Machine-learning estimates, not calculations

Crystal; Space group; System; Theory; Result
ZrSiO4; I41/amd; Br interstitial in charge state -1, zircon-type; ML-predicted r2SCAN; migration barrier 0.15 eV
SiC; -; +2 state of Ca_i, 3C; ML-HSE06; kinetic barrier to long-range diffusion 2.32 eV
ZnS; F-43m; +3 state of the Pd interstitial, zinc-blende; estimated r2SCAN; rate-limiting migration barrier 0.8 eV
bixbyite Y2O3; -; Te_O–V_O complex, q = 0; estimated r2SCAN; rate-limiting migration barrier 3.06 eV
bixbyite In2O3; -; Co atom at an interstitial site in the +1 charge state; surrogate HSE06; migration enthalpy 0.8 eV
GaN; P63mc; diffusing Re interstitials in the +1 charge state, wurtzite; ML-r2SCAN; rate-limiting migration barrier 1.57 eV
La2O3; -; Re on La moving with a neighbouring V_La in charge state -3, hexagonal; estimated r2SCAN; energy barrier for diffusion (excluding formation) 2.09 eV
rock-salt TiC; -; vacancy-mediated Fe_C (V_C partner); surrogate r2SCAN; migration energy 4.78 eV
fluorite-type CoSi2; -; Al on Si moving with a neighbouring V_Si; surrogate r2SCAN; migration barrier 2.21 eV
Ge; Fd-3m; Ge-site P with an adjacent Ge vacancy with charge -1, diamond-cubic; estimated r2SCAN; diffusion barrier 1.43 eV
ZnSe; -; diffusing S interstitials [0], zinc-blende; ML-r2SCAN; hopping barrier for long-range diffusion 0.65 eV
C; -; diffusing Ag interstitials [+1], diamond-cubic; ML-r2SCAN; activation energy for migration 2.9 eV
Si3N4; -; Au in interstitial configuration with charge 0, β-phase; estimated HSE06; kinetic barrier to long-range diffusion 0.23 eV
TiO2; I41/amd; Mn migration by the interstitial mechanism, anatase, charge 0; ML-predicted r2SCAN; migration energy 0.87 eV
SnO; P4/nmm; vanadium migration by the interstitial mechanism, tetragonal, charge +3; ML-HSE; migration barrier 1.05 eV
TaN; -; Lu_Ta-V_Ta pair, WC-type; ML-r2SCAN; rate-limiting migration barrier 4.23 eV
CaF2; Fm-3m; interstitial S diffusion, fluorite-type, charge -2; ML-estimated r2SCAN; activation energy for migration 1.04 eV
SiGe, ordered as zinc blende (the real alloy is random); -; diffusing Cr interstitials with charge 0; estimated r2SCAN; energy barrier for diffusion (excluding formation) 0.72 eV
TiSi2; -; Al_Si bound to a nearest-neighbour Si vacancy, C54; ML-r2SCAN; migration barrier 1.05 eV
WSe2; -; Ge_i [+2], bulk 2H; ML-estimated r2SCAN; long-range migration barrier 1.24 eV
ZrO2; P21/c; N(i) carrying total charge +5, monoclinic; ML-estimated r2SCAN; migration barrier 1.51 eV
zinc-blende ZnTe; -; diffusing W interstitials [+2]; ML-predicted r2SCAN; migration enthalpy 1.22 eV
BAs; F-43m; interstitial Hf diffusion, zinc-blende, charge +2; ML-predicted r2SCAN; migration barrier 2.42 eV
ZnO; P63mc; C_O bound to a nearest-neighbour O vacancy carrying total charge -2, wurtzite; ML-estimated r2SCAN; migration enthalpy 2.76 eV